Neural-network predictions for possibly hypothetical materials (not first-principles results).

With ML-HSE06, we obtain for Nd12Si5S28 (space group No. 1) (remark: 4f levels left out) a predicted band gap of 2.61 eV.